Task: estimate the ML-r2SCAN meta-GGA result for Ca4Pt3Au (Pmm2).
Answer: optical dielectric constant (real part, 633 nm) 2.7

Task: estimate the ML-r2SCAN meta-GGA result for Pt$_{3}$Ni$_{4}$Ge$_{2}$Si$_{2}$ (Immm, No. 71).
Answer: optical dielectric constant (real part, 633 nm) -1.4

Task: estimate the ML-r2SCAN meta-GGA result for ReAlP (I4mm, No. 107).
Answer: optical dielectric constant (real part, 633 nm) 17.2

Task: estimate the ML-r2SCAN meta-GGA result for Cu4Au4V (I4/mmm).
Answer: optical dielectric constant (real part, 633 nm) -11.4

Task: estimate the ML-r2SCAN meta-GGA result for Mg$_{2}$Ag$_{3}$Zn$_{4}$ (C2/m, No. 12).
Answer: optical dielectric constant (real part, 633 nm) -20.4

Q: What does ML-r2SCAN meta-GGA give for Ba$_{6}$Ag$_{5}$Ga (Immm, No. 71)?
A: The optical dielectric constant (real part, 633 nm) is 1.5.

Q: What does ML-r2SCAN meta-GGA give for CaPd$_{2}$Si (Pnma, No. 62)?
A: The optical dielectric constant (real part, 633 nm) is 0.4.

Q: What does ML-r2SCAN meta-GGA give for SrPtBe$_{11}$ (C2/m, No. 12)?
A: The optical dielectric constant (real part, 633 nm) is -4.0.

Q: What does ML-r2SCAN meta-GGA give for SmTiGe (P4/nmm)?
A: The optical dielectric constant (real part, 633 nm) is 8.8.

Q: What does ML-r2SCAN meta-GGA give for GdMgAu (P-62m)?
A: The optical dielectric constant (real part, 633 nm) is -7.3.

Task: estimate the ML-r2SCAN meta-GGA result for Ti$_{5}$MnIn$_{2}$ (I4/mmm, No. 139).
Answer: optical dielectric constant (real part, 633 nm) 4.7

Task: estimate the ML-r2SCAN meta-GGA result for Hf$_{4}$MnNi$_{2}$Ir (P2$_{1}$/m, No. 11).
Answer: optical dielectric constant (real part, 633 nm) 1.0

Task: estimate the ML-r2SCAN meta-GGA result for Cr$_{4}$RuPt (F$\bar{4}$3m, No. 216).
Answer: optical dielectric constant (real part, 633 nm) -0.1

Q: What does ML-r2SCAN meta-GGA give for Ca$_{2}$Cu$_{2}$Zn (Immm, No. 71)?
A: The optical dielectric constant (real part, 633 nm) is -12.2.

Task: estimate the ML-r2SCAN meta-GGA result for La$_{2}$CoGa$_{6}$ (Fm$\bar{3}$m, No. 225).
Answer: optical dielectric constant (real part, 633 nm) 3.4

Task: estimate the ML-r2SCAN meta-GGA result for Cs$_{3}$Hf$_{12}$Bi$_{3}$C$_{20}$ (R$\bar{3}$m, No. 166).
Answer: optical dielectric constant (real part, 633 nm) 5.0